olivine magnesium orthogermanate, C replacing O by ML-r2SCAN with HSE06 band edges (remark: further charges may be stable) → trap level E<sub>t</sub> − E<sub>v</sub> (+/0) 2.96 eV
MgZr<sub>2</sub>N(13-41) slab [R3m] by ML-DFT-r2SCAN → E<sub>vac</sub> − E<sub>F</sub> 3.55 eV
Li<sub>2</sub>S(110)/FeSi(110) by ML-r2SCAN+rVV10 with HSE06 band edges → valence band offset ΔE<sub>v</sub> (positive if lower in FeSi) -2.06 eV
SrNi3Ge2 [P63/mmc], (10-10) surface by ML-DFT-r2SCAN → surface formation energy 1.38 J m⁻²
ScNb<sub>2</sub>N<sub>2</sub> [R-3m] by ML-DFT-r2SCAN → bulk elastic modulus 237 GPa
amorphous Ni<sub>44</sub>P<sub>56</sub> (at.%) by ML-DFT-r2SCAN (remark: a learned potential made the glass) → formation energy E<sub>f</sub> -0.24 eV per atom
AlW/a-ZrO<sub>2</sub>, with 7 interfacial O atoms per nm² by ML-DFT-r2SCAN (remark: a learned potential made the glass) → ideal work of separation with unrelaxed surfaces 3.12 J m⁻²
TaW5Ge9 [Cm], (110) surface by ML-DFT-r2SCAN → surface formation energy 1.65 J m⁻²
Pd2InMg [P4/mmm], (001) surface by ML-DFT-PBEsol → E<sub>vac</sub> − E<sub>F</sub> 3.85 eV
amorphous La<sub>0.74</sub>Zr<sub>0.1</sub>B<sub>0.09</sub>Ca<sub>0.07</sub>O<sub>0.28</sub>N<sub>0.83</sub> by ML-r2SCAN with HSE06's shift (remark: a learned potential made the glass; this method failed a lab check) → estimated band gap energy by the Tauc method 2.59 eV
amorphous Al<sub>2</sub>O<sub>3</sub>–SiO<sub>2</sub>–B<sub>2</sub>O<sub>3</sub> (46.9 mol% Al<sub>2</sub>O<sub>3</sub>, 46.2 mol% SiO<sub>2</sub>, 6.9 mol% B<sub>2</sub>O<sub>3</sub>) by ML-DFT-r2SCAN (remark: a learned potential made the glass) → static dielectric constant 6.39
ZrI2 [P21/m], interstitial H by ML-r2SCAN+rVV10 with HSE06 band edges (remark: further charges may be stable) → trap level E<sub>t</sub> − E<sub>v</sub> (+/0) 0.25 eV
RuAl(110) on Sc-ended ScB2(11−21) (aluminium diboride structure) by ML-r2SCAN+rVV10 (remark: this method failed a lab check) → ideal work of separation 2.83 J m⁻²
RbCeCdTe3 [Cmcm], (171) surface by ML-r2SCAN+rVV10 → ionisation energy 3.98 eV
Pb(001) on LiYF4(101) (scheelite structure) by ML-r2SCAN+rVV10 with HSE06 band edges → n-type barrier height 3.87 eV
amorphous Ge20Te42Se38 by an ML model of a learned potential → specific mass 4.74 g cm⁻³